Machine-learning estimates, not calculations

Q: What does estimated r²SCAN+rVV10 give for the Na(110) [Im-3m]/Ca(110) [Fm-3m] interface?
A: The work of separation is 0.6 J/m^2.

Q: What does estimated r²SCAN+rVV10 give for the ZrSi$_{2}$(010) [Cmcm]/MoP(0001) [P-6m2] interface?
A: The work of separation is 5.3 J/m^2.

Task: estimate the estimated r²SCAN+rVV10 result for the AuSn$_{4}$(010) [Ccce]/RuSi(100) [P2$_{1}$3] interface (remark: this method failed a lab check: work of separation).
Answer: work of separation 2.2 J/m^2

Q: What does estimated r²SCAN+rVV10 give for the C(100) [Fd-3m]/MgCN$_{2}$(01-12) [R-3m] interface?
A: The work of separation is 1.5 J/m^2.

Q: What does estimated r²SCAN+rVV10 give for the LiTa$_{3}$O$_{8}$(010) [C2/c]/InNbO$_{4}$(010) [P2/c] interface?
A: The work of separation is 1.8 J/m^2.

Task: estimate the estimated r²SCAN+rVV10 result for the Bi(01-12) [R-3m]/GeO$_{2}$(10-11) [P3$_{1}$21] interface (remark: this method failed a lab check: work of separation).
Answer: work of separation 0.9 J/m^2

Q: What does estimated r²SCAN+rVV10 give for Fm-3m SrTe(100) on Fm-3m CsF(100)?
A: The work of separation is 0.5 J/m^2.

Task: estimate the estimated r²SCAN+rVV10 result for the Ag$_{2}$BaS$_{2}$(0001) [P-3m1]/BaTe$_{2}$(100) [I4/mcm] interface.
Answer: work of separation 0.6 J/m^2

Q: What does estimated r²SCAN+rVV10 give for the HfB$_{2}$(0001) [P6/mmm]/W$_{2}$B(211) [I4/mcm] interface?
A: The work of separation is 6 J/m^2.

Task: estimate the estimated r²SCAN+rVV10 result for the YNi$_{2}$(110) [Fd-3m]/BeS(110) [F-43m] interface (remark: this method failed a lab check: work of separation).
Answer: work of separation 1.8 J/m^2

Task: estimate the estimated r²SCAN+rVV10 result for the PdTe$_{2}$(0001) [P-3m1]/FePt(101) [P4/mmm] interface.
Answer: work of separation 1.9 J/m^2

Task: estimate the estimated r²SCAN+rVV10 result for the BaAg$_{5}$(0001) [P6/mmm]/Ti$_{2}$Se(010) [Pnnm] interface.
Answer: work of separation 1.9 J/m^2

Task: estimate the estimated r²SCAN+rVV10 result for P213 CoSi(110) on F-43m BN(110) (remark: this method failed a lab check: work of separation).
Answer: work of separation 1.6 J/m^2

Task: estimate the estimated r²SCAN+rVV10 result for the YCu$_{5}$(10-10) [P6/mmm]/SrV$_{2}$O$_{6}$(100) [Pnma] interface (remark: this method failed a lab check: work of separation).
Answer: work of separation 1.6 J/m^2

Q: What does estimated r²SCAN+rVV10 give for C2/m Ni3Sn4(100) on Fm-3m LaH2(111)?
A: The work of separation is 2.2 J/m^2.

Q: What does estimated r²SCAN+rVV10 give for the LaGa$_{2}$(0001) [P6/mmm]/W(100) [Im-3m] interface?
A: The work of separation is 4 J/m^2.